GaAs/Al0.3125Ga0.6875As0.75P0.25 on InP(001)
functional: ML-HSE06+SOC
remark: this method failed a lab check
conduction band offset Ec(Al0.3125Ga0.6875As0.75P0.25) − Ec(GaAs): 0.4 eV

junction between GaAsP (P fraction 0.4375) and SiGe (Ge fraction 0.28125), coherently strained to (110)-oriented Ge
functional: ML-HSE06+SOC
remark: this method failed a lab check
conduction band offset Ec(Si0.71875Ge0.28125) − Ec(GaAs0.5625P0.4375): -0.4 eV

junction between InAlP (In fraction 0.375) and ZnS0.4375Se0.1875Te0.375, coherently strained to (110)-oriented GaAs
functional: ML-HSE06+SOC
remark: this method failed a lab check
conduction band offset Ec(ZnS0.4375Se0.1875Te0.375) − Ec(In0.375Al0.625P): 0.1 eV

GaAs0.4375Sb0.5625/AlAs0.8125Sb0.1875 on GaAs0.9375Sb0.0625(001)
functional: ML-HSE06+SOC
remark: this method failed a lab check
conduction band offset Ec(AlAs0.8125Sb0.1875) − Ec(GaAs0.4375Sb0.5625): -0.1 eV

junction between InP and GaAsSb (Sb fraction 0.9375), coherently strained to (110)-oriented InP
functional: ML-HSE06+SOC
remark: this method failed a lab check
conduction band offset Ec(GaAs0.0625Sb0.9375) − Ec(InP): 0.4 eV

InAs/GaAs0.125Sb0.875 on AlAs0.25Sb0.75(001)
functional: ML-HSE06+SOC
remark: this method failed a lab check
conduction band offset Ec(GaAs0.125Sb0.875) − Ec(InAs): 0.8 eV

junction between GaAs0.125P0.625Sb0.25 and Al0.125Ga0.875As0.9375Sb0.0625, coherently strained to (110)-oriented Ge
functional: ML-HSE06+SOC
remark: this method failed a lab check
conduction band offset Ec(Al0.125Ga0.875As0.9375Sb0.0625) − Ec(GaAs0.125P0.625Sb0.25): -0.2 eV

junction between Ge and InAlP (In fraction 0.75), coherently strained to (001)-oriented InP
functional: ML-HSE06+SOC
remark: this method failed a lab check
conduction band offset Ec(In0.75Al0.25P) − Ec(Ge): 0.5 eV

junction between AlGaSb (Al fraction 0.125) and InGaP (In fraction 0.8125), coherently strained to (001)-oriented In0.0625Al0.9375As0.875Sb0.125
functional: ML-HSE06+SOC
remark: this method failed a lab check
conduction band offset Ec(In0.8125Ga0.1875P) − Ec(Al0.125Ga0.875Sb): -0.4 eV

junction between In0.3125Al0.6875As0.0625P0.9375 and In0.9375Al0.0625As0.875Sb0.125, coherently strained to (110)-oriented InAs
functional: ML-HSE06+SOC
remark: this method failed a lab check
conduction band offset Ec(In0.9375Al0.0625As0.875Sb0.125) − Ec(In0.3125Al0.6875As0.0625P0.9375): -0.5 eV

GaAs/AlP0.875Sb0.125 on GaAs(001)
functional: ML-HSE06+SOC
remark: this method failed a lab check
conduction band offset Ec(AlP0.875Sb0.125) − Ec(GaAs): -0.3 eV

junction between AlGaN (Al fraction 0.3125) and MgZnO (Mg fraction 0.25), coherently strained to (0001)-oriented AlN
functional: ML-HSE06+SOC
remark: this method failed a lab check
conduction band offset Ec(Mg0.25Zn0.75O) − Ec(Al0.3125Ga0.6875N): -0.5 eV